Estimates for ideal, clean interfaces

Pm-3m Ti3InN(100) on Fm-3m PbS(100) | ML-predicted r2SCAN+rVV10 (remark: this method failed a lab check: work of separation) | work of separation: 2.28 J/m²